Within ML-r²SCAN+rVV10, non-crystalline HfAgSbS (atomic ratio Hf:Ag:Sb:S = 13:4:67:16) (remark: a learned potential made the glass) is found to have a formation energy per atom (E_form) of -0.21 eV atom⁻¹. Within ML-r²SCAN with hybrid band edges, amorphous La0.7Si0.3O1.65 on Ge (remark: a learned potential made the glass; this method failed a lab check) is found to have a conduction band offset (La0.7Si0.3O1.65 relative to Ge) of 3.24 eV. Within ML-DFT (r2SCAN), largely disordered NiTa/amorphous ZrO2, interfacial oxygen 4.5 nm⁻² (remark: a learned potential made the glass; this method failed a lab check) is found to have a Φ_m,eff of 4.01 eV. A neutral Hg vacancy in Hg4TeS3 (R-3m) (Hg-rich) was studied in ML-r²SCAN+rVV10, where its E_form equals 0.80 eV. A native P interstitial (P_i) in P (P-1, No. 2) was studied in ML-r²SCAN+rVV10 with HSE06 band edges (remark: further charges may be stable), where its (+1/0) level relative to the valence band maximum equals 1.04 eV. PdAs2S4 (P2_1/c, No. 14) was studied in ML-r²SCAN+rVV10, where its electron effective mass m* equals 0.91 mₑ. MnRh2Te4(010) surface (C2/m, No. 12) was studied in ML-DFT (r2SCAN), where its electron work function equals 4.78 eV. Within ML-hybrid DFT (HSE06), Mg4Mo2S9 (C2/c, No. 15) is found to have a static relative permittivity of 14.1. Within ML-DFT (r2SCAN), RbEuCl3(11-20) surface (R3c, No. 161) is found to have a VBM depth below vacuum of 3.11 eV. C10H7N3O5Zn (Cc) was studied in ML-r²SCAN+rVV10, where its effective mass of holes equals 11.6 mₑ. La and W on each other's sites in Li2La6ZnWO14 (P-1) (charge: 0) was studied in ML-DFT (r2SCAN), where its swap energy ΔE_swap for two nearby atoms equals 2.34 eV. the Si(111)/Ni3B interface was studied in ML-r²SCAN with HSE06 band edges (remark: this method failed a lab check), where its electron Schottky barrier equals 0.57 eV. Within ML-r²SCAN+U, BaV4O8 (C2/m) is found to have a compression modulus of 82 GPa. palladium containing dissolved titanium at 800 kelvin was studied in ML-DFT (r2SCAN), where its Gibbs free energy of grain boundary segregation equals -0.01 eV. Within ML-r²SCAN with HSE06's shift, a-HfBaSb (atomic ratio Hf:Ba:Sb = 67:10:23) (remark: a learned potential made the glass; this method failed a lab check) is found to have a predicted Tauc gap of 2.42 eV. SrAc2GeSe2(013) surface (Pmma, No. 51) was studied in ML-r²SCAN+rVV10, where its electron work function equals 2.92 eV. Ag2Zn8In (C2/m, No. 12) was studied in ML-DFT (r2SCAN), where its formation energy equals 0.05 eV atom⁻¹. amorphous Ge38B13Se41Te8 was studied in ML-r²SCAN+rVV10 (remark: a learned potential made the glass), where its Young modulus equals 30.8 GPa. La2Ga2Al (C2/m, No. 12) was studied in ML-DFT (r2SCAN), where its predicted energy band gap equals 0.00 eV. Zr3SiC2Sb (R3m, No. 160) was studied in ML-DFT (PBEsol), where its predicted energy band gap equals 0.00 eV. The (010) surface of Zr3TiPt4 (P1) was studied in ML-RPBE, where its DFT-RPBE adsorption energy E_ads of N equals -1.56 eV. Within ML-DFT (r2SCAN), a neutral Ge vacancy defect (VGe) in ordered Ga0.5Al0.5GeTe0.25Se0.75 (Pmm2, No. 25) (μ_Ge at the Ge-rich limit) is found to have an E_form of 2.26 eV. Within ML-DFT (r2SCAN), crystalline HfZr/amorphous Al2O3 (remark: a learned potential made the glass; this method failed a lab check) is found to have a Φ_m,eff of 3.63 eV. Within ML-r²SCAN+rVV10, non-crystalline Hf–Al–O–N (26.7 at.% Hf, 13.8 at.% Al, 30.4 at.% O and 29.2 at.% N) (remark: a learned potential made the glass) is found to have a ρ of 8.19 g/cc. NaBiCl4(010) surface (P2_1/c, No. 14) (from the bulk band edges) was studied in ML-hybrid DFT (HSE06), where its VBM depth below vacuum equals 7.94 eV. ScTi2PN(110) surface (Cmcm, No. 63) was studied in ML-DFT (r2SCAN), where its electron work function equals 3.25 eV. Within ML-DFT (r2SCAN), Sr7Al4Si9(011) surface (Fmm2, No. 42) is found to have a DFT-r2SCAN adsorption energy of atomic sulfur of -2.44 eV. amorphous As52Al39Sr9 oxynitride with 38% N was studied in ML-DFT (r2SCAN) (remark: a learned potential made the glass), where its formation energy per atom (ΔE_f) equals -1.86 eV atom⁻¹. the In0.3125Al0.6875As0.8125Sb0.1875/Ga0.9375In0.0625Sb heterojunction, coherently strained to (001)-oriented InP was studied in ML-HSE06 with spin–orbit coupling (remark: this method failed a lab check), where its conduction band offset (In0.0625Ga0.9375Sb relative to In0.3125Al0.6875As0.8125Sb0.1875) equals 0.05 eV. Within ML-DFT (r2SCAN), Ga at infinite dilution in Nb (Im-3m, No. 229) is found to have a ΔH_sol (elemental solute reference) of -0.79 eV. NaAg5F12 (P-62m, No. 189) was studied in ML-DFT (r2SCAN), where its formation energy equals -1.45 eV atom⁻¹. Within ML-HSE06 with spin–orbit coupling, the GaSb0.9375As0.0625/Al0.875Ga0.125As0.3125Sb0.6875 heterojunction, coherently strained to (001)-oriented GaSb (remark: this method failed a lab check) is found to have a valence band offset (GaAs0.0625Sb0.9375 relative to Al0.875Ga0.125As0.3125Sb0.6875) of 0.47 eV.